Surrogate-model predictions

* cubic Sc3InN(100) deposited on tetragonal NbAs(001): ML-estimated r²SCAN+rVV10 W_sep 2.98 J/m²
* ferroelectric orthorhombic ZrO2(100) deposited on rock-salt LuN(100): ML-estimated r²SCAN+rVV10 W_sep 1.73 J/m²
* body-centered tetragonal In(101) deposited on hexagonal Pt2Ge(11-21): ML-estimated r²SCAN+rVV10 W_sep 2.15 J/m²
* bcc Cr(100) deposited on hexagonal Nb3Te4(10-10): ML-estimated r²SCAN+rVV10 W_sep 1.6 J/m²
* Cmcm LaRh(001) on Pm-3m ZrRu(110): ML-estimated r²SCAN+rVV10 W_sep 2.75 J/m²
* R-3m BaSiF6(10-10) on I-4 BPO4(100): ML-estimated r²SCAN+rVV10 W_sep 0.27 J/m²
* C2/m CoGe(110) on P-3m1 La2O2S(0001): ML-estimated r²SCAN+rVV10 (remark: this method failed a lab check: work of separation) W_sep 0.99 J/m²
* Fe(110) on Si-terminated RuSi(111): ML-estimated r²SCAN+rVV10 (remark: this method has passed no lab check, and failed one on pairs that react) W_sep 3.92 J/m²
* V(110) on C54-structured TiSi2(111): ML-estimated r²SCAN+rVV10 (remark: this method has passed no lab check, and failed one on pairs that react) W_sep 4.2 J/m²
* hexagonal Nb3Se4(10-10) deposited on 1:2 ordered perovskite Ba3MgNb2O9(11-20): ML-estimated r²SCAN+rVV10 (remark: this method failed a lab check: work of separation) W_sep 1.46 J/m²
* tetragonal Nb5Se4(110) deposited on orthorhombic ScGe(111): ML-estimated r²SCAN+rVV10 W_sep 1.29 J/m²
* orthorhombic V2B3(111) deposited on tetragonal AgLaOS(001): ML-estimated r²SCAN+rVV10 (remark: this method failed a lab check: work of separation) W_sep 1.81 J/m²